Machine-learning estimates, not calculations

surrogate r2SCAN+rVV10 predicts that L12 HfIr₃(111) grown on C15 ScNi₂(100) has a work of separation of 4.5 J/m².

surrogate r2SCAN+rVV10 predicts that MoSi2-type TaNi₂(001) grown on cubic TbHg(110) has a work of separation of 3.3 J/m².

surrogate r2SCAN+rVV10 gives α-CdP₂(100) grown on orthorhombic BiVO₄(010) a work of separation of 0.8 J/m².

surrogate r2SCAN+rVV10 gives Pt(111)/N-terminated TaN(101̄2) (tungsten carbide structure) (remark: this method has passed no lab check, and failed one on pairs that react) a work of separation of 2.5 J/m².

surrogate r2SCAN+rVV10 gives tetragonal YSi₂(001) grown on L21 Co₂MnAl(100) a work of separation of 4.5 J/m².

surrogate r2SCAN+rVV10 predicts that tetragonal CuAu(110) grown on antiperovskite Ti₃InN(100) has a work of separation of 3 J/m².

surrogate r2SCAN+rVV10 predicts that tetragonal NbP(001) grown on cubic C(100) (remark: this method failed a lab check: work of separation) has a work of separation of 6 J/m².

surrogate r2SCAN+rVV10 gives cubic MgAg(111) grown on bcc Ta(100) a work of separation of 3.1 J/m².

surrogate r2SCAN+rVV10 gives P63/mmc Ti(10-10) on P-3m1 CaMg2Sb2(10-11) (remark: this method failed a lab check: work of separation) a work of separation of 1.7 J/m².

surrogate r2SCAN+rVV10 predicts that cubic NiMnSb(111) grown on monoclinic Nb₆C₅(110) has a work of separation of 3.8 J/m².

surrogate r2SCAN+rVV10 predicts that fcc Cu(111) grown on orthorhombic Cu₂SnTe₃(010) has a work of separation of 1.3 J/m².

surrogate r2SCAN+rVV10 predicts that Pm-3m BaNbO3(110) on Pm-3m Ni3Ge(110) has a work of separation of 1.9 J/m².

surrogate r2SCAN+rVV10 predicts that NiAl(110)/NaCl(001) (rock salt type) (remark: this method failed a lab check: a work of adhesion's change between two substrates) has a work of separation of 0.3 J/m².

surrogate r2SCAN+rVV10 predicts that cubic TbHg(100) grown on scheelite CaWO₄(001) (remark: this method failed a lab check: work of separation) has a work of separation of 2.2 J/m².

surrogate r2SCAN+rVV10 gives rhombohedral Ti₈C₅(0001) grown on tetragonal HfO₂(101) (remark: this method failed a lab check: work of separation) a work of separation of 3.5 J/m².

surrogate r2SCAN+rVV10 predicts that L10 MnPt(001) grown on hexagonal Ru₂B₃(101̄2) has a work of separation of 4.5 J/m².

surrogate r2SCAN+rVV10 predicts that trigonal GeO₂(101̄1) grown on monoclinic HfS₃(001) has a work of separation of 0.3 J/m².

surrogate r2SCAN+rVV10 predicts that P-6m2 WC(11-20) on Cmcm CaAg(001) has a work of separation of 2.4 J/m².

surrogate r2SCAN+rVV10 gives orthorhombic PdSi(011) grown on monoclinic NbSb₂(201̄) a work of separation of 1.6 J/m².

surrogate r2SCAN+rVV10 predicts that hexagonal Ti₂InN(0001) grown on β-Ta₂N(0001) has a work of separation of 6.4 J/m².

surrogate r2SCAN+rVV10 gives cubic VN(100) grown on cubic FeCo(110) a work of separation of 3.1 J/m².

surrogate r2SCAN+rVV10 predicts that hexagonal NbAu₂(101̄0) grown on tetragonal Hf₃Si₂(100) has a work of separation of 4.8 J/m².

surrogate r2SCAN+rVV10 gives tetragonal TeO₂(110) grown on fluorite-type HgF₂(111) a work of separation of 0.7 J/m².

surrogate r2SCAN+rVV10 predicts that P-3m1 Ba3MgNb2O9(0001) on Fd-3m Mg2GeO4(111) has a work of separation of 2.9 J/m².